Machine-learning estimates, not calculations

Within estimated r2SCAN, the F_O-V_O pair with charge +3 in TiO2 [P42/mnm] (rutile) is found to have an activation energy for migration of 0.97 eV. Within ML-predicted r2SCAN, F on the Se site paired with a Se vacancy in the +1 charge state in ZnSe (zinc-blende) is found to have a rate-limiting migration barrier of 2.23 eV. Within estimated r2SCAN, the -1 state of interstitially diffusing H in InGaAs2 (ordered zinc-blende) is found to have a kinetic barrier to long-range diffusion of 0.72 eV. Sb_int in charge state -1 in rhombohedral LaAlO3 was studied in estimated r2SCAN, where its migration barrier equals 0.98 eV. Interstitially diffusing Ge [-2] in BN (zinc-blende) was studied in ML-r2SCAN, where its migration enthalpy equals 2.38 eV. Interstitially diffusing W [+6] in orthorhombic YF3 was studied in ML-r2SCAN, where its migration energy equals 2.66 eV. Within surrogate r2SCAN, the Li_Ni–V_Ni complex in NiSi [Pnma] (orthorhombic) is found to have a kinetic barrier to long-range diffusion of 2.25 eV. Within ML-predicted r2SCAN, phosphorus migration by the interstitial mechanism in MgO [Fm-3m] (rock-salt, charge +5) is found to have a migration enthalpy of 3.27 eV.